Surrogate-model predictions

zinc-blende GaAs (F-43m, No. 216), Nb_{i} migration, q = +1; estimated HSE; migration barrier: 1.57 eV
fluorite-type CaF2 (Fm-3m, No. 225), fluorine-vacancy-assisted migration of fluorine-site selenium, q = 0; ML-predicted r²SCAN; migration barrier: 2.09 eV
C (Fd-3m), S migration by the vacancy mechanism, diamond-cubic, on C's site, paired with a vacancy of C, charge +1; estimated r²SCAN; migration barrier: 7.31 eV
rock-salt TaC (Fm-3m, No. 225), carbon-vacancy-assisted migration of carbon-site gallium; ML-r²SCAN; migration barrier: 4.47 eV
Y3Al5O12 (Ia-3d), As migration by the vacancy mechanism, garnet, on O's site, paired with a vacancy of O, charge -1; estimated r²SCAN; migration barrier: 3.7 eV
Ga2O3 (C2/m), Mn migration by the vacancy mechanism, β-phase, on Ga's site, paired with a vacancy of Ga, charge +1; estimated HSE; migration barrier: 2.63 eV
wurtzite AlN (P6_3mc, No. 186), Sc_{i} migration, q = +1; surrogate r²SCAN; migration barrier: 1.88 eV
rock-salt MgO (Fm-3m, No. 225), Co_{i} migration, q = +3; surrogate r²SCAN; migration barrier: 0.85 eV
cuprite Cu2O (Pn-3m, No. 224), N_{i} migration, q = -1; estimated r²SCAN; migration barrier: 0.9 eV
tetragonal SrTiO3 (I4/mcm, No. 140), As_{i} migration, q = +5; surrogate HSE; migration barrier: 1.88 eV
3C-SiC (F-43m, No. 216), silicon-vacancy-assisted migration of silicon-site bismuth, q = +1; ML-estimated r²SCAN; migration barrier: 6.39 eV
bixbyite Y2O3 (Ia-3, No. 206), yttrium-vacancy-assisted migration of yttrium-site boron, q = -3; ML-r²SCAN; migration barrier: 2.37 eV
orthorhombic YF3 (Pnma, No. 62), fluorine-vacancy-assisted migration of fluorine-site selenium, q = +2; ML-predicted r²SCAN; migration barrier: 1.47 eV
wurtzite ZnO (P6_3mc, No. 186), Si_{i} migration, q = 0; estimated r²SCAN; migration barrier: 0.95 eV
hcp Ti (P6_3/mmc, No. 194), titanium-vacancy-assisted migration of titanium-site boron; ML-r²SCAN; migration barrier: 1.17 eV
rhombohedral YOF (R-3m, No. 166), yttrium-vacancy-assisted migration of yttrium-site niobium, q = -1; estimated HSE; migration barrier: 3.43 eV